Properties predicted by machine learning.

Calculations on InAg2CsCl6 (R3, no. 146) with ML-r²SCAN+rVV10 shifted to the HSE06 gap yield a refractive index at 589 nm (across c) of 1.89.
With ML-DFT-r2SCAN, we obtain for Zn4Cr5Pt (P4/mmm, no. 123) an interband ε2 (1 eV) of 26.8.